Neural-network predictions for materials that may not exist:

| Crystal | Symmetry | Functional | Remark | Estimated band gap [eV] |
|---|---|---|---|---|
| Rh₃Pt₂B₂ | C2/m | ML-DFT-HSE06 | - | 0.0 |
| MnGeC₈O₈N₁₂H₂₀Cl₄ | P1̄ | ML-HSE06+D3 | - | 4.1 |
| CoRuS₄ | P6̄ | ML-HSE06 with spin-orbit coupling | - | 0.0 |
| GaSnTaO₆ | P1̄ | ML-DD-RSH-CAM with spin-orbit coupling | - | 5.6 |
| Cs2MgSiO4 | Pc | ML-GW (G0W0@r²SCAN) | - | 7.1 |
| BaNiF₅ | C2/c | ML-DFT-HSE06 | - | 3.5 |
| K₂Ge₂O₃ | P4/m | an ML model of an optimally tuned hybrid with spin-orbit coupling | - | 3.5 |
| BaK₂ZrF₈ | P2/m | ML-DFT-HSE06 | - | 8.3 |
| Sr₂CaTe₂C₂O₁₁ | P2₁ | ML-DFT-HSE06 | - | 4.9 |
| WOsNi | F-43m | ML-DFT-HSE06 | - | 0.0 |
| C7H5Br3OTe | P21/c | ML-DFT-HSE06 | - | 2.8 |
| La₃MgAlTe₇ | P6₃ | ML-DFT-HSE06 | - | 2.0 |
| Ti2TcO6 | P-1 | ML-DFT-HSE06 | - | 2.4 |
| K₃NdCl₆ | P1 | ML-DD-r²SCANH | 4f levels left out | 8.7 |
| FeAl₂F₆ | Pnma | ML-DFT-HSE06 | - | 3.6 |
| ZnH₂₈C₆N₂₀Cl₆ | R32 | ML-DFT-HSE06 | - | 5.8 |